Estimates for ideal, clean interfaces

formula, functional, remark, result
film of KLaS2(10-14) on CuGaS2(101), estimated r2SCAN+rVV10, -, work of separation per unit area 0.6 J m⁻²
film of NbTe4(111) on Mg3Sb2(0001), estimated r2SCAN+rVV10, this method failed a lab check: work of separation, work of separation per unit area 0.8 J m⁻²
Cmcm ZrSi2(021) on R-3m Sb2Te3(0001), estimated r2SCAN+rVV10, this method failed a lab check: work of separation, work of separation per unit area 0.6 J m⁻²
film of Mo3B2(201) on RuP2(101), estimated r2SCAN+rVV10, this method failed a lab check: work of separation, work of separation per unit area 3.6 J m⁻²
Ni(001) bonded to Si3N4(10−10) (β-silicon nitride structure), estimated r2SCAN+rVV10, this method failed its lab check, interface separation energy 3 J m⁻²
film of PtSn2(110) on SnO2(110), estimated r2SCAN+rVV10, this method failed a lab check: work of separation, work of separation per unit area 1 J m⁻²
film of Ru(10-11) on CsPbCl3(100), estimated r2SCAN+rVV10, this method failed a lab check: work of separation, work of separation per unit area 1.1 J m⁻²
film of NiGe(001) on ZnCN2(100), estimated r2SCAN+rVV10, this method failed a lab check: work of separation, work of separation per unit area 0.5 J m⁻²
film of RuB2(110) on ScPtSb(110), estimated r2SCAN+rVV10, this method failed a lab check: work of separation, work of separation per unit area 2.5 J m⁻²
film of InGaSb2(001) [zincblende (100)] on AgGaSe2(101), estimated r2SCAN+rVV10, -, work of separation per unit area 0.6 J m⁻²
film of ThNi2(0001) on Ca3V2O8(100), estimated r2SCAN+rVV10, this method failed a lab check: work of separation, work of separation per unit area 1.3 J m⁻²
film of TaRu(101) on Pd4Se(110), estimated r2SCAN+rVV10, -, work of separation per unit area 4.7 J m⁻²